# ML estimates for possibly hypothetical materials

When PtSiGe in Pbca is calculated with ML-r2SCAN, the shear modulus is 77 GPa. We ran ML-r2SCAN on SrAg2GaGe in Imm2 and found that its shear modulus is 27.6 GPa. When zirconium in tantalum at 450 K is calculated with ML-r2SCAN, the free energy of segregation to grain boundaries is -0.55 eV. When a β-In₀.₅Al₁.₅O₃/β-Ga₂O₃ heterostructure, (010) orientation, at the in-plane lattice constant of β-Al₀.₇₅Ga₁.₂₅O₃ is calculated with an ML model of a dielectric-dependent hybrid + SOC (remark: this method failed a lab check), the hole barrier from the first layer into the second is -0.19 eV. We ran ML-r²SCAN+rVV10 with HSE06 band edges on pyrochlore-type La₂Zr₂O₇ (110) covered by tetragonal YSi₂ (001) (remark: this method failed a lab check) and found that its electron barrier is 1.68 eV. When a (100) slab of Hf₄SnN₃ in Pm3̄m is calculated with an ML model of the study of adsorption in HSE06 (starting from r²SCAN's structures), the adsorption energy of N by HSE06 is -1.33 eV. When 1L-GeSe on a Bi (0001) electrode is calculated with ML-r²SCAN+rVV10, the unrelaxed work of separation is 0.40 J/m². When La₃Cr₂Au₄ in C2/m is calculated with ML-r2SCAN, the bulk modulus is 75 GPa. We ran ML-r2SCAN on TaNb₃ in contact with a-HfO₂ (remark: a learned potential made the glass) and found that its unrelaxed work of separation is 3.15 J/m². When the Rh–Ru antisite pair in MnRuRhBi in F4̄3m (charge: 0) is calculated with ML-r2SCAN, the energy to exchange two nearby atoms is -0.12 eV. When tetragonal Nb₅Se₄ (110)/face-centered cubic Au (111) is calculated with ML-r²SCAN+rVV10 (remark: this method failed a lab check), the work of separation is 1.31 J/m². When amorphous As82Mg18 oxynitride with 6% N is calculated with ML-r2SCAN (remark: a learned potential made the glass), the predicted gap with tail states is 2.95 eV. When Y₃Ag₄Pd in P6₂22 is calculated with ML-r2SCAN, the formation energy is -0.40 eV/atom. We ran ML-DD-RSH-CAM on S_Mn in Y₂MnS₄ in Fd3̄m (remark: further charges may be stable) and found that its transition level above valence band (0/-1) is 1.95 eV. When Sr₃WO₆ in Fm3̄m is calculated with ML-r²SCANh, the electronic permittivity is 3.64. When amorphous In44Zn32Ga24 oxide is calculated with ML-r²SCAN+rVV10 (remark: a learned potential made the glass), the formation energy is -1.77 eV/atom. We ran ML-r²SCAN with HSE06 band edges on Na on Mg's site in CuMgVO4 in Cmcm (in the growth that favours it most) (remark: further charges may be stable) and found that its formation energy with Fermi level in mid gap is -0.02 eV. We ran ML-r2SCAN on a (001) slab of GaF₃ in C2/m and found that its ionization energy is 10.27 eV. We ran ML-HSE06 + SOC on In0.75Ga0.25N/GaN on AlN(0001) (remark: this method failed a lab check) and found that its hole barrier from the first layer into the second is 0.78 eV. When Sc (0001) deposited on TiO2-terminated SrTiO₃ (001) (cubic perovskite type) is calculated with ML-r²SCAN+rVV10 (remark: this method failed a lab check), the work of separation is 3.28 J/m². We ran ML-r²SCAN+rVV10 on Ag₄SnBi₂Br₁₂ in P2/m (absolute temperature 300 K) and found that its isotopically pure lattice thermal conductivity is 0.33 W/(m K). When the (041) surface of HgZnTe2 in Pbam is calculated with ML-r2SCAN, the surface energy is 0.16 J/m2. When AuBe₂Al₄ in Cmmm is calculated with ML-PBEsol, the shear modulus is 45.1 GPa. We ran ML-r2SCAN on K₂Cu₂MgZnTe₄ in Pm and found that its formation energy is -0.74 eV/atom.